Crystal; Symmetry; System; Theory; Remark; Result
Cu1 S1 Sc1 Se2 Sr1; Cmcm, orthorhombic; arsenic-for-selenium substitution; ML-r²SCAN with HSE06 band edges; further charges may be stable; acceptor ionization energy (0/-1) 0.3 eV
non-crystalline Al-Y-Hf-O (cation ratio Al:Y:Hf = 62:29:9); -; -; ML-r²SCAN+rVV10; a learned potential made the glass; Young's modulus of elasticity 133 GPa
FeRhN3; Cmcm; (001) surface; ML-r2SCAN; -; vacuum work function 4.8 eV
Mg1 N4 Ta3; Pm-3m, cubic; (111) face; ML-r2SCAN; -; surface energy 1.9 J/m^2